Properties predicted by machine learning for known or invented materials (not simulated directly)

Tl₃NpSb₃S₈ (space group R3̄m)
functional: ML-r2SCAN+rVV10
spacing of the two lowest CBs: 0.41 eV

TiTe₃O₈ (space group Ia3̄)
functional: ML-DFT-r2SCAN
spacing of the two lowest CBs: 0.00 eV

Li2Be6HCl3O15 (space group Pnnm)
functional: ML-DFT-r2SCAN
spacing of the two lowest CBs: 0.06 eV

ordered Ba₀.₅Ca₀.₅O₂ (space group P1̄)
functional: ML-DFT-r2SCAN
spacing of the two lowest CBs: 0.48 eV

LaSBr (space group P2₁/c)
functional: ML-DFT-r2SCAN
spacing of the two lowest CBs: 0.01 eV

Li2AlSbS4 (space group P1)
functional: ML-DFT-r2SCAN
spacing of the two lowest CBs: 0.72 eV

Tl₃YAc₂S₆ (space group C2/m)
functional: ML-r2SCAN+rVV10
spacing of the two lowest CBs: 0.12 eV

C7H5Hf3AgS (space group P21/c)
functional: ML-r2SCAN+rVV10
spacing of the two lowest CBs: 0.03 eV

C44H26 (space group P-1)
functional: ML-r2SCAN+rVV10
spacing of the two lowest CBs: 0.47 eV

B₄O₃N₂ (space group Cm)
functional: ML-DFT-r2SCAN
spacing of the two lowest CBs: 1.07 eV

BiCoTeO6 (space group P-31c)
functional: ML-r2SCAN+U
spacing of the two lowest CBs: 0.16 eV

RbAs4O6I (space group P6/mmm)
functional: ML-r2SCAN+rVV10
spacing of the two lowest CBs: 0.20 eV

MgCN₃H₆Br₃ (space group C2/c)
functional: ML-r2SCAN+rVV10
spacing of the two lowest CBs: 0.31 eV

C₁₂H₂₄S₂O₂ (space group P2₁/c)
functional: ML-r2SCAN+rVV10
spacing of the two lowest CBs: 0.02 eV

SbH₁₅C₁₀Br₃N₅ (space group P1̄)
functional: ML-r2SCAN+rVV10
spacing of the two lowest CBs: 0.20 eV

NaCsSiF₆ (space group P312)
functional: ML-DFT-r2SCAN
spacing of the two lowest CBs: 2.70 eV

CsRb7Sr8F24 (space group Cmmm)
functional: ML-DFT-r2SCAN
spacing of the two lowest CBs: 1.10 eV

La12SnPb4S28 (space group P1)
functional: ML-DFT-r2SCAN
spacing of the two lowest CBs: 0.15 eV

Ca₃BiSb (space group P4/mbm)
functional: ML-r2SCAN+rVV10
spacing of the two lowest CBs: 0.04 eV

SrHfV₂O₈ (space group P3̄m1)
functional: ML-DFT-r2SCAN
spacing of the two lowest CBs: 0.11 eV

YCuSnTeSe₂ (space group Cmcm)
functional: ML-r2SCAN+rVV10
spacing of the two lowest CBs: 0.10 eV

HoSCl (space group P21/c)
functional: ML-DFT-r2SCAN
spacing of the two lowest CBs: 0.03 eV

BeCdGe₂As₄ (space group I4̄)
functional: ML-r2SCAN+rVV10
spacing of the two lowest CBs: 0.29 eV

BeMgF₄ (space group Cmcm)
functional: ML-DFT-r2SCAN
spacing of the two lowest CBs: 2.64 eV